ML-r2SCAN+rVV10 gives C2H6Sn2O (#7) an estimated bandgap energy of 2.45 eV.

ML-r2SCAN+rVV10 gives InSb2Te (C2/m) an estimated bandgap energy of 0.00 eV.

ML-r2SCAN+rVV10 gives Te12H12N2O2S2Zn (#43) an estimated bandgap energy of 0.78 eV.

ML-r2SCAN+rVV10 gives Er2Al4S9 (#5) (remark: 4f levels left out) an estimated bandgap energy of 2.72 eV.

ML-rev-vdW-DF2 gives LaSbTe3 (#62) an estimated bandgap energy of 0.44 eV.

ML-DFT (r2SCAN) predicts that Sc2RhAg (#225) has an estimated bandgap energy of 0.00 eV.

ML-DFT (r2SCAN) gives HfTa2B2 (#127) an estimated bandgap energy of 0.00 eV.

ML-DFT (r2SCAN) gives NiCu2Bi9 (P-1) an estimated bandgap energy of 0.00 eV.